Estimates, from a fitted model

# ML-estimated elastic constant c44 [GPa]
Fe₀.₀₆Ni₀.₉₄ is 130
Fe0.99Ca0.01LaO3 is 88
K₃AuS₃ is 6.7
AlZn₂ is 31.7
Pt₂MnGa is 83
LuTe₁₂ is 12.9
KLiSeO4 is 16.4
CdSb₂ is 24.2
Mn₂.₉Ge₁.₁ is 50
Mg0.85Zn0.15O is 129
F₂ is 1.66
Ru₃C is 90
HfTl₂CdSe₃S is 14.5
Rb₀.₉₆Cs₀.₀₄ is 1.38
Rb₄Cd₃BrCl₉ is 9.0
HoCu₂P₂N is 53
Cs2CaBr4 is 4.74
Al0.8Co5.372Ni0.948W0.88 is 131
SrCl₁.₉₈Br₀.₀₂ is 10.0
MgMn2 (P63/mmc) is 55
CdMoO₆Sr₂ is 49.7
CuO4 is 15.7
LuNi₀.₁Fe₀.₉Se₃ is 22.0
CaGe₂O₂N₂ is 49.1
Ir₀.₉₈Zr₀.₀₂ is 250
tin tetrachloride is 4.25
Nb0.1Mo0.9 is 103
Sn7Mo3 is 53
FeGeRh2 is 93
Pb₀.₉₄Co₀.₀₆ is 11.8
Cs₄K₂SnBr₁₀ is 5.3
Tl₀.₄Pb₀.₆ is 12.1